Within ML-r²SCAN with hybrid band edges, the a-Lu$_{0.8}$Ba$_{0.2}$O$_{1.4}$–GaN interface (remark: a learned potential made the glass; this method failed a lab check) is found to have an electron barrier of 1.45 eV.
Within ML-vdW-DF-cx, Mg$_2$Ga$_2$Se$_2$S$_3$ (P$\bar{3}$m1, No. 164) is found to have a formation energy of -1.01 eV per atom.
I4/mmm Na$_4$OI$_2$(001) on Fm$\bar{3}$m CaO(100) was studied in ML-r²SCAN+rVV10 (remark: this method failed a lab check), where its work of separation equals 0.26 J/m².
Within ML-r²SCAN+rVV10 with HSE06 band edges, $\mathrm{C_{O}}$ in BaTm$_2$O$_4$ (P$\bar{6}$, No. 174) (remark: further charges may be stable; 4f levels left out) is found to have a transition level above valence band (+1/0) of 2.59 eV.
In on Cd's site in MgCd3O4 (P-43m) was studied in ML-HSE06 (remark: further charges may be stable), where its transition level above valence band (+1/0) equals 1.80 eV.
In(101) on Y2Si2O7(110) (thortveitite structure) was studied in ML-r²SCAN+rVV10 with HSE06 band edges, where its electron barrier equals 2.24 eV.
the Sn$_2$SeS (103) surface (P2$_1$/m, No. 11) (from the bulk band edges) was studied in ML-r²SCAN+rVV10, where its ionization potential equals 4.86 eV.
Within ML-r²SCAN, Yb$_2$FeIr$_5$O$_{14}$ (P$\bar{1}$, No. 2) is found to have an estimated band gap of 0.00 eV.
In$_6$SiGe$_2$S$_3$ (P2$_1$, No. 4) was studied in ML-r²SCAN, where its bulk modulus equals 48.7 GPa.
Within ML-r²SCAN, $\mathrm{V_{O}}$ (q = 0) in NiNb$_2$O$_6$ (Pbcn, No. 60) (O-rich) is found to have a formation energy of 5.45 eV.
K$_2$GeO$_3$ (Cmce, No. 64) was studied in ML-r²SCAN+rVV10, where its estimated band gap equals 4.04 eV.
Within ML-HSE06, NiRh$_2$Pt (P4mm, No. 99) is found to have an estimated band gap of 0.00 eV.
Within ML-r²SCAN+rVV10, amorphous (SiO$_2$)$_{0.62}$(ZrO$_2$)$_{0.38}$ (remark: a learned potential made the glass) is found to have a Young's modulus of 76 GPa.
$\mathrm{Cd_{In}}$ in CdIn$_2$SiAs$_4$ (I$\bar{4}$2m, No. 121) was studied in ML-r²SCAN+rVV10 with HSE06 band edges (remark: further charges may be stable), where its transition level above valence band (0/-1) equals 0.01 eV.
Within ML-r²SCAN, KGa3ClO7 (Pnma) is found to have an electronic permittivity of 2.93.
Dy3Ga5O12 (Ia-3d) was studied in ML-r²SCAN (remark: without LO-TO splitting), where its highest zone-center phonon frequency equals 749 cm⁻¹.
Within an ML model of a dielectric-dependent hybrid + spin-orbit coupling, La0.5Y0.5ScO3/PbZr0.5Ti0.5O3 on LaAl0.75Sc0.25O3(001) (remark: this method failed a lab check) is found to have a hole barrier from the first layer into the second of -1.05 eV.
Within ML-HSE06, the Gd$_3$Si$_2$O$_8$F (100) surface (Pnma, No. 62) (from the bulk band edges) is found to have an ionization potential of 8.08 eV.
Within an ML model of a learned potential, amorphous Ga$_{10}$Ge$_{33}$Te$_{31}$S$_{26}$ is found to have a density of 4.56 g/cm³.
amorphous Sc87Ta13 oxide was studied in ML-r²SCAN+rVV10 (remark: a learned potential made the glass), where its formation energy equals -3.69 eV/atom.
Cu$_2$TeSe$_3$ (P3$_1$, No. 144) was studied in ML-HSE06, where its formation energy equals -0.15 eV per atom.
Within ML-RPBE, the L12-ordered CuAu$_3$ (111) surface is found to have an adsorption energy of COOH by RPBE of 0.17 eV.
Within ML-r²SCAN+rVV10 with HSE06 band edges, $\mathrm{Sn_{Ga}}$ in In$_2$GaF$_5$ (C2/c, No. 15) (remark: further charges may be stable) is found to have a transition level above valence band (+1/0) of 1.29 eV.
amorphous 76.5SnO$_2$·12.3La$_2$O$_3$·11.1In$_2$O$_3$ was studied in ML-r²SCAN+rVV10 (remark: a learned potential made the glass), where its formation energy equals -2.14 eV/atom.
OsGeSbO$_6$ (P$\bar{3}$1c, No. 163) was studied in ML-r²SCAN+U, where its hole mass equals 2.37 m_e.
Within ML-HSE06, the (211) surface of Hg2Nb2O7 (Fd-3m) (from the bulk band edges) is found to have an ionization potential of 7.35 eV.
the La$_3$BeScS$_7$ (10$\bar{1}$0) surface (P6$_3$, No. 173) was studied in ML-r²SCAN+rVV10, where its ionization potential equals 5.42 eV.
Within ML-r²SCAN+rVV10, amorphous 30.7Bi$_2$O$_3$·58.8PbO·10.5ZnO (remark: a learned potential made the glass) is found to have a Young's modulus of 31.7 GPa.
Within ML-GW (G0W0@HSE06), HgZnTeS (R3m) is found to have an estimated band gap of 0.87 eV.
Within ML-HSE06, TlBa(SO$_4$)(OH) (P2$_1$/m, No. 11) is found to have an electronic permittivity of 2.99.
Within ML-r²SCAN, Ba$_3$La$_2$Al$_5$Cu$_5$ (P$\bar{4}$m2, No. 115) is found to have a plasma frequency of 2.72 eV.
Ba$_{10}$Sc$_5$AgB$_3$N$_{15}$ (P1, No. 1) was studied in ML-r²SCAN, where its formation energy equals -1.22 eV per atom.